Output of a DFT surrogate for known or invented materials (not simulated directly)

ML-hybrid DFT (HSE06) gives Sr3Pb2Be4Ti4O17 in C2 a predicted band-gap energy of 3.59 eV.
ML-r2SCAN with HSE06 band edges predicts that N on O's site in DyOF in R-3m (remark: further charges may be stable; 4f levels left out) has a (0/−) acceptor level above the valence band of 2.41 eV.
ML-DFT (r2SCAN) gives rhombohedral Ba₁₅Pd₁₆Sr₅ in #160 a bare plasma frequency ωpl of 1.59 eV.
ML-r2SCAN+rVV10 with HSE06 band edges predicts that the NaTaO₃(010)–TiAl(101) interface has a Schottky barrier Φn of 0.02 eV.
an ML model of a learned potential gives 81SiO₂·11TiO₂·8MgO glass a ρ of 2.28 g/cm^3.
ML-DFT (r2SCAN) gives tetragonal AsCa₂Sc₃Se₄ in #115 a ΔHf of -1.89 eV per atom.
ML-r2SCAN+rVV10 predicts that the (11-22) surface of CsKHg2SbAs in P3m1 has a surface energy σ of 0.38 J m-2.
ML-r2SCAN+rVV10 with HSE06 band edges predicts that the B₂O₃(01−11)–TiN(001) interface has a Schottky barrier Φn of 1.88 eV.
ML-r2SCAN with HSE06 band edges gives a Ge-for-In substitution in tetragonal As₂GaIn in #115 (remark: further charges may be stable) a (+/0) donor level above the valence band of 0.69 eV.
an ML model of the study of adsorption in HSE06+D4 (starting from r2SCAN's structures) predicts that hexagonal PdRh (0001) in #191 has a ΔE_ads(CO) at the HSE06-D4 level of -2.08 eV.
ML-hybrid DFT (HSE06) gives trigonal ClKO₆Sn in #149 (remark: without LO-TO splitting) a highest optical phonon frequency at Γ of 898 cm-1.
ML-r2SCAN+rVV10 with HSE06 band edges predicts that the Y₂O₃(110)–Cd(0001) interface has a Schottky barrier Φn of 2.28 eV.